Predictions of a model fitted to DFT:

Crystal & Symmetry & Theory & Result \\
\hline
Y$_3$GaO$_6$ & Cmc2$_1$, No. 36 & ML-r2SCAN & r2SCAN high-frequency relative permittivity 3.9 \\
Cu$_2$Si$_3$O$_8$ & P4$_3$32, No. 212 & ML-r2SCAN & high-frequency dielectric constant ε$_∞$ 3.5 \\
ScSI & I4$_1$/a, No. 88 & ML-HSE06 & high-frequency dielectric constant ε$_∞$ 5.5 \\
AgYS$_2$ & C2/c, No. 15 & ML-HSE06, on the structure from r²SCAN+rVV10 & optical dielectric constant ε$_∞$ calculated with HSE06 6.3 \\
antifluorite Na$_2$O & - & ML-HSE06 & high-frequency dielectric constant ε$_∞$ 2.6 \\
BiAuSe$_3$ & Pbcm, No. 57 & ML-r2SCAN & r2SCAN high-frequency relative permittivity 16 \\
Zn$_2$Ga$_2$O$_5$ & Pnma, No. 62 & ML-r2SCAN & r2SCAN high-frequency relative permittivity 3.9 \\
Li$_2$BaMg$_2$SiTe$_2$ & R$\bar{3}$m, No. 166 & ML-r2SCAN & r2SCAN high-frequency relative permittivity 7.7 \\
CaAg$_2$Se$_2$ & P$\bar{3}$m1, No. 164 & ML-r2SCAN & high-frequency dielectric constant ε$_∞$ 7.3 \\
Rb$_2$BaNb$_2$O$_7$ & C2/m, No. 12 & ML-HSE06 & high-frequency dielectric constant ε$_∞$ 3.9 \\
AsAl$_4$Se$_7$ & Pmn2$_1$, No. 31 & ML-r2SCAN & r2SCAN high-frequency relative permittivity 6.0 \\
RbSrGaO$_3$ & P2$_1$/c, No. 14 & ML-r2SCAN & high-frequency dielectric constant ε$_∞$ 3.1 \\